Q: What does ML-HSE06+SOC give for the junction between In0.0625Al0.5Ga0.4375As and Ga0.125Al0.875As on GaAs(110) (remark: this method failed a lab check)?
A: The CBO (second layer − the first layer) is -0.17 eV.